Q: What does ML-r2SCAN with HSE06 band edges give for LaB6 on Si(001), with segregated Te (remark: this method failed a lab check)?
A: The ΦBn is 0.33 eV.

Q: What does ML-r2SCAN with HSE06 band edges give for FeSn on H-terminated diamond(001) (remark: this method failed a lab check)?
A: The ΦBn is 4.91 eV.

Q: What does ML-r2SCAN with HSE06 band edges give for O-terminated diamond(110) with a LaB₆ overlayer (remark: this method failed a lab check)?
A: The ΦBn is 2.34 eV.

Q: What does ML-r2SCAN with HSE06 band edges give for 6H-SiC(0001̄) with a Ni₄B₃ overlayer (remark: this method failed a lab check)?
A: The ΦBn is 0.95 eV.

Task: estimate the ML-r2SCAN with HSE06 band edges result for Si(111) with an AuSb₂ overlayer (remark: this method failed a lab check).
Answer: ΦBn 0.65 eV

Task: estimate the ML-r2SCAN with HSE06 band edges result for FeCo2Ga on Si(001) (remark: this method failed a lab check).
Answer: ΦBn 0.52 eV

Q: What does ML-r2SCAN with HSE06 band edges give for SiGe(100) with an YIr₂ overlayer (remark: this method failed a lab check)?
A: The ΦBn is 0.55 eV.

Q: What does ML-r2SCAN with HSE06 band edges give for InGaP₂(110) with a NbRh₃ overlayer (remark: this method failed a lab check)?
A: The ΦBn is 0.83 eV.

Task: estimate the ML-r2SCAN with HSE06 band edges result for SiGe(110) with an Er₅Si₃ overlayer (remark: this method failed a lab check; 4f levels left out).
Answer: ΦBn 0.56 eV

Task: estimate the ML-r2SCAN with HSE06 band edges result for c-BN(001) with a Rh₃Te₂ overlayer (remark: this method failed a lab check).
Answer: ΦBn 3.61 eV

Q: What does ML-r2SCAN with HSE06 band edges give for CdZnTe₂(110) with a TiIr₃ overlayer (remark: this method failed a lab check)?
A: The ΦBn is 0.59 eV.

Task: estimate the ML-r2SCAN with HSE06 band edges result for Pd5B2 on Ga2AsSb(001) (remark: this method failed a lab check).
Answer: ΦBn 0.19 eV